* monoclinic hafnium niobium carbide (Hf2Nb2C3) (space group C2/m, No. 12): ML-r²SCAN elastic stiffness constant C12 125 GPa
* monoclinic cobalt chromium oxide (Co5CrO8) (space group C2/m, No. 12): ML-r²SCAN+U and HSE06 intensity of the strongest IR band 1923 km/mol